Surrogate-model predictions for known or invented materials (not simulated directly):

HfMn₂CoNiCO₁₂ [No. 163] was studied in ML-r2SCAN+U (remark: without LO-TO splitting), where its top zone-centre optical mode equals 1088 cm-1. Within ML-r2SCAN with HSE06 band edges, N on O's site in Sr2SiO4 [P21/c] (in the growth that favours it most) (remark: further charges may be stable) is found to have a defect formation energy at mid-gap of 1.5 eV. Within ML-r²SCAN, neutral V(O) in Rb₂ZrO₃ [No. 63] (O-rich) is found to have a ΔE_f of 6.2 eV. Within ML-r²SCAN, Ag₄V₂O₇ [No. 15] (remark: without LO-TO splitting) is found to have a top zone-centre optical mode of 872 cm-1. a niobium-tin/germanium (100) stack was studied in ML-r2SCAN with HSE06 band edges (remark: this method failed a lab check), where its Schottky barrier height for electrons equals 0.5 eV. a cubic argon (100)/cubic indium arsenide (100) stack, fit 2 was studied in ML-r2SCAN+rVV10 with HSE06 band edges, where its barrier height for holes going from the film to the substrate equals -6.2 eV. N on Te's site in MgTe2 [Pa-3] was studied in ML-HSE (remark: further charges may be stable), where its charge-state transition level (0/-1) referenced to the VBM equals 0.1 eV. an orthorhombic nickel ferrite (100) [spinel (110)]/tetragonal BaCu₂O₂ (001) stack, fit 2 was studied in ML-r2SCAN+rVV10 with HSE06 band edges, where its barrier height for holes going from the film to the substrate equals -0.7 eV. Within ML-r²SCAN, Mg₂Zr₂Sn₄GeRh [No. 113] is found to have a shear modulus of 46 GPa. KBa4Sb3O [I4/mcm] was studied in ML-r2SCAN+rVV10, where its CBM effective mass equals 1.1 mₑ. Within ML-r²SCAN, Ba₂NiGe [No. 160] is found to have a bulk modulus of 17 GPa. A (100) slab of HfSn₂ [No. 83] was studied in ML-r2SCAN+rVV10, where its WF equals 4.3 eV. Within ML-r2SCAN+rVV10, Pm-3m LaPb3(100) on Fm-3m Cu(111), fit 2 (remark: this method failed a lab check) is found to have an interface separation energy of 2.1 J/m2. A (231) slab of Ta₁₂Cr₄Pt₄Rh₅ [No. 87] was studied in ML-r²SCAN, where its surface energy per unit area equals 2.6 J/m2. Rh2Zn11 [I-43m] was studied in ML-r²SCAN, where its estimated band gap E_g equals 0.0 eV. C₄H₂₄B₂MgN₄ [No. 18] was studied in ML-r2SCAN+rVV10, where its shear modulus equals 7 GPa. Within ML-r²SCAN, Y₂Fe₂B₂C [No. 12] (remark: without LO-TO splitting) is found to have a top zone-centre optical mode of 889 cm-1. Within ML-r²SCAN, amorphous W71Mo29 (remark: a learned potential made the glass) is found to have a formation energy E_f of 0.4 eV per atom. Mg₄Co₂SnPb₁₀O₈ [No. 123] was studied in ML-r2SCAN+rVV10, where its shear modulus equals 29 GPa. Within ML-HSE06 + SOC, In0.1875Ga0.8125N/Al0.9375Ga0.0625N on GaN(0001) (remark: this method failed a lab check) is found to have a barrier height for holes going from the first layer to the second layer of 0.7 eV. Ti3Rh8Si [P3m1] was studied in ML-r²SCAN, where its plasma frequency ω_p equals 2.7 eV. titanium containing dissolved fluorine at 800 kelvin was studied in ML-r²SCAN, where its Gibbs free energy of grain boundary segregation equals -0.2 eV. F(O) in CaFe2O4-type SrIn₂O₄ was studied in ML-HSE (remark: further charges may be stable), where its charge-state transition level (+1/0) referenced to the VBM equals 3.5 eV. Within ML-r2SCAN+rVV10, a (110) slab of Ca₃TiO₅ [No. 140] (from the bulk band edges) is found to have an ionization potential of 4.6 eV. Within ML-r²SCAN, Sc₃Ni₇Cu₂ [No. 166] is found to have a bulk modulus of 158 GPa. Within ML-RPBE, a (001) slab of Cs₂BaNp₂S₇ [No. 139] is found to have a DFT (RPBE) adsorption energy for N* of 2.0 eV. Within ML-r2SCAN+rVV10, cubic zinc sulfide (110) on a trigonal samarium oxysulfide (0001) substrate (remark: this method failed a lab check) is found to have an interface separation energy of 0.7 J/m2. Within ML-r²SCAN, YbCN₃H₃ [No. 176] is found to have an estimated band gap E_g of 0.1 eV. BaSi₁₁O₂₀ [No. 123] was studied in ML-r2SCAN+U, where its shear modulus equals 65 GPa. C(O) in Na₅AlIn₂Te₂O₁₁ [No. 61] was studied in ML-HSE (remark: further charges may be stable), where its charge-state transition level (0/-1) referenced to the VBM equals 2.6 eV. the junction between strontium stannate and Y₀.₅Bi₀.₅ScO₃, pseudomorphic on Sr₀.₅Pb₀.₅Zr₀.₅Ti₀.₅O₃(001) was studied in an ML model of a dielectric-dependent hybrid + SOC (remark: this method failed a lab check), where its barrier height for electrons going from the first layer to the second layer equals 1.4 eV. Na2ZrTeO6 [P1] was studied in ML-PBE0, where its estimated band gap E_g equals 5.4 eV.